| compound | symmetry | functional | vibrational free energy (600 K) [meV/atom] |
|---|---|---|---|
| MgHgTe₂ | Cm | ML-r2SCAN | -241 |
| HgZn₄Te₅ | P3m1 | ML-r2SCAN+rVV10 | -223 |
| LuCoTeO₆ | P312 | ML-r2SCAN+U | -21 |
| NaLi3Al2H2O4 | P-3m1 | ML-r2SCAN | 24 |
| CeTi₃O₈ | P1̄ | ML-r2SCAN | -40 |
| Zn(NO₄)F | C2/c | ML-r2SCAN+U | -35 |
| Ag₃Bi₃SnTe₈ | R3̄m | ML-r2SCAN | -272 |
| Mn₃SnGe₂O₈ | P2₁/c | ML-r2SCAN | -56 |
| Y₂Zr₂Te₂Pb₆O₁₁ | P1̄ | ML-r2SCAN+rVV10 | -129 |
| Ba2SnTe2O2 | P21/m | ML-r2SCAN+rVV10 | -183 |
| AuInGeS₃ | Cmcm | ML-r2SCAN+rVV10 | -170 |
| Al₂Ga₇SbIr₄ | C2 | ML-r2SCAN | -155 |
| HfSc₃N₄ | I4/mmm | ML-r2SCAN | -27 |
| HoAs | Fm-3m | ML-r2SCAN | -183 |
| Hf₃₅Sc₅ReAg₇Sb₂₄ | Cm | ML-r2SCAN | -199 |
| CsCa₂SbH₂ | P4/n | ML-r2SCAN+rVV10 | -110 |
| Al2In3Cu5S10 | I212121 | ML-r2SCAN | -133 |
| K₉Cu₃H₃₁Ir₆Rh | Cmcm | ML-r2SCAN | 32 |
| TlAgTeF₆ | P3 | ML-r2SCAN | -170 |
| Fe(NbO₃)₃ | P6₃ | ML-r2SCAN | -46 |
| rubidium iron molybdate | P3̄ | ML-r2SCAN+U | -76 |
| K₂Na₉Li₉In₄O₁₆ | Pnma | ML-r2SCAN | -66 |
| Y₃TlInH₃S₅ | P1 | ML-r2SCAN | -92 |
| niobium oxytrifluoride | Cmcm | ML-r2SCAN+rVV10 | -70 |